ML-DFT-r2SCAN gives Rh2RuCr in P-1, #2 a reflectance (450 nm) of 69.7 %.